Estimates for ideal, clean interfaces

ML-r²SCAN+rVV10 gives a hexagonal TaB2(0001)/chalcopyrite CuInTe2(103) stack (remark: this method failed a lab check: work of separation) a separation work of 2.85 J/m2.
ML-r²SCAN+rVV10 predicts that a cubic BN(110)/orthorhombic CaSO4(100) stack has a separation work of 0.48 J/m2.
ML-r²SCAN+rVV10 gives Pnma YScO3(100) on Fm-3m Li2S(110) a separation work of 1.24 J/m2.
ML-r²SCAN+rVV10 predicts that an orthorhombic SrNbO3(100)/tetragonal SmSF(001) stack (remark: this method failed a lab check: work of separation) has a separation work of 1.51 J/m2.
ML-r²SCAN+rVV10 gives a rhombohedral Ni3S2(10-11)/monoclinic AlWO4(20-1) stack (remark: this method failed a lab check: work of separation) a separation work of 0.61 J/m2.
ML-r²SCAN+rVV10 predicts that a tetragonal TiAl(101)/tetragonal WB(001) stack has a separation work of 4.38 J/m2.
ML-r²SCAN+rVV10 gives a rhombohedral BaTiF6(01-12)/monoclinic HfZrO4(001) [ferroelectric hafnia (100)] stack a separation work of 1.16 J/m2.
ML-r²SCAN+rVV10 gives a cubic C(111)/cubic GeTe(100) stack a separation work of 3.03 J/m2.
ML-r²SCAN+rVV10 predicts that a cubic CsCl(100)/cubic CaS(100) stack has a separation work of 0.41 J/m2.
ML-r²SCAN+rVV10 gives Fm-3m Al(110) on Pm-3m SrTiO3(110) (remark: this method failed a lab check: work of separation) a separation work of 1.63 J/m2.
ML-r²SCAN+rVV10 predicts that a cubic ScPt(111)/cubic Cs2SnCl6(111) stack (remark: this method failed a lab check: work of separation) has a separation work of 1.72 J/m2.
ML-r²SCAN+rVV10 gives a hexagonal In2Se3(10-10)/trigonal SnS2(0001) stack a separation work of 0.18 J/m2.
ML-r²SCAN+rVV10 predicts that an α-Al(110)/TaN(10-10) [P-62m] stack has a separation work of 3.6 J/m2.
ML-r²SCAN+rVV10 predicts that a rutile RuO2(110)/orthorhombic FeAl3Si2(100) stack has a separation work of 2.72 J/m2.
ML-r²SCAN+rVV10 predicts that the Mg(0001)/Ni2B(101) interface (remark: this method has passed no lab check, and failed one on pairs that react) has an ideal work of separation (W_sep) of 2.95 J/m2.
ML-r²SCAN+rVV10 gives a monoclinic SrNb2O6(101)/orthorhombic BaSiO3(001) stack a separation work of 0.9 J/m2.
ML-r²SCAN+rVV10 predicts that I4/mmm Pa(101) on Fm-3m HfC(100) has a separation work of 3.4 J/m2.
ML-r²SCAN+rVV10 predicts that an orthorhombic NbB(111)/orthorhombic GeS(100) stack (remark: this method failed a lab check: work of separation) has a separation work of 1.86 J/m2.
ML-r²SCAN+rVV10 predicts that a tetragonal ZnGeAs2(110)/hexagonal BN(0001) stack has a separation work of 0.27 J/m2.
ML-r²SCAN+rVV10 gives an α2-Ti3Al(10-10)/orthorhombic NbB(111) stack a separation work of 4.7 J/m2.
ML-r²SCAN+rVV10 gives Cu3Au(111) on TiO2(001) (brookite structure) (remark: this method failed a lab check: a work of adhesion's change between two substrates) an ideal work of separation (W_sep) of 1.03 J/m2.
ML-r²SCAN+rVV10 gives a hexagonal Be(0001)/tetragonal TeO2(110) stack (remark: this method failed a lab check: work of separation) a separation work of 1.54 J/m2.
ML-r²SCAN+rVV10 predicts that a MAX-phase Zr2InN(0001)/orthorhombic InSbS3(001) stack (remark: this method failed a lab check: work of separation) has a separation work of 3.83 J/m2.
ML-r²SCAN+rVV10 predicts that a trigonal IrGe4(0001)/cubic ZrRh3(111) stack has a separation work of 3.57 J/m2.